Surrogate-model predictions.

ML-r2SCAN+rVV10 predicts that a tetragonal Ni3P(110)/tetragonal ZnSnAs2(110) junction (remark: this method failed a lab check) has a work of interfacial separation of 1.48 J/m2. ML-r2SCAN+rVV10 predicts that a bixbyite Lu2O3(110)/monoclinic As2Te3(201) junction (remark: this method failed a lab check) has a work of interfacial separation of 0.40 J/m2. ML-r2SCAN+rVV10 predicts that a tetragonal NbRu(101)/trigonal SiTe2(10-10) junction (remark: this method failed a lab check) has a work of interfacial separation of 2.72 J/m2. ML-r2SCAN+rVV10 predicts that a cubic KBr(100)/cubic Sc2O3(110) junction (remark: this method failed a lab check) has a work of interfacial separation of 0.47 J/m2. ML-r2SCAN+rVV10 predicts that a rhombohedral Sb(0001)/cubic AlAs(110) junction (remark: this method failed a lab check) has a work of interfacial separation of 0.35 J/m2. ML-r2SCAN+rVV10 predicts that R-3 ZnSnF6(01-12) on Fm-3m VN(100) (remark: this method failed a lab check) has a work of interfacial separation of 0.84 J/m2. ML-r2SCAN+rVV10 gives a tetragonal AlInAs2(100) [zincblende (110)]/B1 LiF(100) junction (remark: this method failed a lab check) a work of interfacial separation of 0.33 J/m2. ML-r2SCAN+rVV10 gives a cubic ZrOS(110)/orthorhombic Ca2Ge(011) junction (remark: this method failed a lab check) a work of interfacial separation of 1.47 J/m2. ML-r2SCAN+rVV10 predicts that a trigonal SrMg2Bi2(10-11)/orthorhombic InSbS3(001) junction (remark: this method failed a lab check) has a work of interfacial separation of 0.38 J/m2. ML-r2SCAN+rVV10 gives a monoclinic Lu2SiO5(10-1)/cubic BaSnO3(110) junction, lattice match 2 (remark: this method failed a lab check) a work of interfacial separation of 1.85 J/m2. ML-r2SCAN+rVV10 gives R-3m Sb(0001) on I4/mmm La2O2Te(103) (remark: this method failed a lab check) a work of interfacial separation of 0.42 J/m2. ML-r2SCAN+rVV10 predicts that Fd-3m Si(100) on R-3m As(0001) (remark: this method failed a lab check) has a work of interfacial separation of 1.07 J/m2. ML-r2SCAN+rVV10 predicts that a rhombohedral RbLaO2(0001)/hexagonal La(0001) junction (remark: this method failed a lab check) has a work of interfacial separation of 0.18 J/m2. ML-r2SCAN+rVV10 predicts that a tetragonal Ti5Se4(110)/SiO2(110) (I-42d) junction (remark: this method failed a lab check) has a work of interfacial separation of 1.31 J/m2. ML-r2SCAN+rVV10 gives a hexagonal CaP(10-10)/hexagonal Ru(10-10) junction (remark: this method failed a lab check) a work of interfacial separation of 3.14 J/m2. ML-r2SCAN+rVV10 predicts that a hexagonal Ru(10-10)/orthorhombic RuAs2(010) junction (remark: this method failed a lab check) has a work of interfacial separation of 3.19 J/m2. ML-r2SCAN+rVV10 predicts that P21/m ZrTe3(001) on Fm-3m Cu(110), fit 4 (remark: this method failed a lab check) has a work of interfacial separation of 1.37 J/m2. ML-r2SCAN+rVV10 gives a 4H-CdBr2(0001) [4H polytype]/orthorhombic MoO3(100) junction (remark: this method failed a lab check) a work of interfacial separation of 0.14 J/m2. ML-r2SCAN+rVV10 predicts that a cubic Xe(100)/tetragonal Si3Ge(110) [diamond structure (100)] junction (remark: this method failed a lab check) has a work of interfacial separation of 0.15 J/m2. ML-r2SCAN+rVV10 predicts that a tetragonal PbClF(001)/orthorhombic NiSi(001) junction (remark: this method failed a lab check) has a work of interfacial separation of 0.63 J/m2. ML-r2SCAN+rVV10 predicts that a rhombohedral PdCoO2(01-15)/cubic AlP(110) junction (remark: this method failed a lab check) has a work of interfacial separation of 2.10 J/m2. ML-r2SCAN+rVV10 predicts that a cubic InAs(110)/H-phase Ti2AlN(0001) junction (remark: this method failed a lab check) has a work of interfacial separation of 2.99 J/m2. ML-r2SCAN+rVV10 predicts that a tetragonal NbTe4(110)/cubic PbTe(100) junction (remark: this method failed a lab check) has a work of interfacial separation of 0.40 J/m2. ML-r2SCAN+rVV10 predicts that a hexagonal NdGa2(10-12)/cubic Si(110) junction, lattice match 2 (remark: this method failed a lab check) has a work of interfacial separation of 2.36 J/m2.